Neural-network predictions for real and hypothetical materials

Si0.95Lu0.05O1.029N0.631 glass was studied in ML-r2SCAN+rVV10 (remark: a learned potential made the glass), where its mass density ρ_m equals 2.9 g/cm³.

TiAl(101) on YAlO3(100) (orthorhombic perovskite structure) was studied in ML-r2SCAN+rVV10 with HSE06 band edges, where its electron Schottky barrier equals 2.7 eV.

the In0.5Ga0.5As0.75P0.25/In0.3125Al0.0625Ga0.625As0.8125P0.1875 heterojunction, (001) orientation, at the in-plane lattice constant of InP was studied in ML-HSE06 + spin-orbit coupling (remark: this method failed a lab check), where its conduction-band edge of the second layer above that of the first layer equals 0.1 eV.

HfOs on Ge(111) was studied in ML-DFT (r2SCAN), where its interfacial energy equals 1.0 J m-2.

orthorhombic TiCu3Al (Cmcm) was studied in ML-DFT (r2SCAN), where its free-carrier plasma frequency equals 3.6 eV.

orthorhombic Rb2Zn2CdO4 (Cmmm) was studied in ML-DFT (r2SCAN), where its static ε_r equals 11.

Within an ML model of a dielectric-dependent hybrid + spin-orbit coupling, the K0.5Na0.5SbO3/BaZr0.75Hf0.25O3 heterojunction, (001) orientation, at the in-plane lattice constant of LaScO3 (remark: this method failed a lab check) is found to have a conduction-band edge of the second layer above that of the first layer of 3.6 eV.

tetragonal La4YS5 (I4/mmm) was studied in ML-r2SCAN+rVV10, where its B_0 equals 90 GPa.

Bi2MgPbO6 (R3) was studied in ML-DFT (r2SCAN), where its static ε_r equals 33.

ScGa3 on β-Ga2O3(100) was studied in ML-r2SCAN with HSE06 band edges (remark: this method failed a lab check), where its electron Schottky barrier equals 0.0 eV.

Within ML-DFT (r2SCAN), 65.8HfO2–18.8Nb2O5–15.4Y2O3 glass (mol%) (remark: a learned potential made the glass) is found to have a total dielectric constant (electronic + ionic) of 21.

rhombohedral Ac2Y2MnAl4Hg12Bi2 (R3m) was studied in ML-DFT (r2SCAN), where its B_0 equals 60 GPa.

Within an ML model of a dielectric-dependent hybrid + spin-orbit coupling, the PbSnO3/LaInO3 heterojunction, (001) orientation, at the in-plane lattice constant of K0.5Na0.5NbO3 (remark: this method failed a lab check) is found to have a valence-band edge of the first layer above that of the second layer of 0.3 eV.

Within ML-DFT (r2SCAN), La3IrIn3Au2 (P-62m) is found to have an estimated E_g of 0.0 eV.

Within ML-DFT (r2SCAN), YAl3N4 (Pm-3m) is found to have a Tr(κ_L)/3 of the isotopically pure material at 300 K (BTE, r2SCAN functional) of 7 W/(m·K).

In0.625Al0.375As0.625Sb0.375/In0.5Al0.5P on GaSb(110) was studied in ML-HSE06 + spin-orbit coupling (remark: this method failed a lab check), where its conduction-band edge of the second layer above that of the first layer equals -0.1 eV.